formula; symmetry; system; theory; remark; result
ordered Ba₀.₅Ca₀.₅O; P4₂/n, tetragonal; Cu atom occupying a Ca lattice site (CuCa), defect formation energy minimized over growth conditions; ML-r2SCAN with HSE06 band edges; further charges may be stable; ΔHf (EF = E_VBM + Eg/2) 0.67 eV
AsS₂Sb₂; C2/m, monoclinic; Cl atom occupying a S lattice site (ClS), defect formation energy minimized over growth conditions; ML-r2SCAN+rVV10 with HSE06 band edges; further charges may be stable; ΔHf (EF = E_VBM + Eg/2) 0.35 eV
O₉V₂Zn₄; P2₁, monoclinic; H interstitial (Hᵢ), defect formation energy minimized over growth conditions; ML-r2SCAN with HSE06 band edges; further charges may be stable; ΔHf (EF = E_VBM + Eg/2) 0.11 eV
Ba₃O₆W; P2₁/c, monoclinic; Ni atom occupying a W lattice site (NiW), defect formation energy minimized over growth conditions; ML-r2SCAN with HSE06 band edges; further charges may be stable; ΔHf (EF = E_VBM + Eg/2) 0.99 eV
IrO₃Sb; P2₁/c, monoclinic; interstitial Sb (Sbᵢ), defect formation energy minimized over growth conditions; ML-r2SCAN+rVV10 with HSE06 band edges; further charges may be stable; ΔHf (EF = E_VBM + Eg/2) 5.29 eV
CO₂ phase I; -; Sb atom occupying a C lattice site (SbC); an ML model of the study of a defect (r2SCAN+rVV10, against HSE06's band edges); further charges may be stable; mid-gap defect formation energy in the most favourable chemical-potential limit 3.45 eV
BeCd₃Te₄; Pmn2₁, orthorhombic; H interstitial (Hᵢ); an ML model of the study of a defect (r2SCAN+rVV10, against HSE06's band edges); further charges may be stable; mid-gap defect formation energy in the most favourable chemical-potential limit 1.85 eV
PtP2; Pa-3; Ge on P's site, in the growth that favours it most; ML-r2SCAN with HSE06 band edges; further charges may be stable; ΔHf (EF = E_VBM + Eg/2) 0.08 eV
BeGa₂N₄Si; Pmn2₁, orthorhombic; Co interstitial (Coᵢ); an ML model of the study of a defect (r2SCAN, against HSE06's band edges); further charges may be stable; mid-gap defect formation energy in the most favourable chemical-potential limit 5.22 eV
BaCuSe₃Y; Cmcm, orthorhombic; Mg interstitial (Mgᵢ); an ML model of the study of a defect (r2SCAN, against HSE06's band edges); further charges may be stable; mid-gap defect formation energy in the most favourable chemical-potential limit 1.96 eV
BaO; Fm-3m, cubic; N atom occupying an O lattice site (NO), defect formation energy minimized over growth conditions; ML-r2SCAN with HSE06 band edges; further charges may be stable; ΔHf (EF = E_VBM + Eg/2) 1.20 eV
cubic Ca₂Ge; -; Ga atom occupying a Ge lattice site (GaGe), defect formation energy minimized over growth conditions; ML-r2SCAN with HSE06 band edges; further charges may be stable; ΔHf (EF = E_VBM + Eg/2) 0.54 eV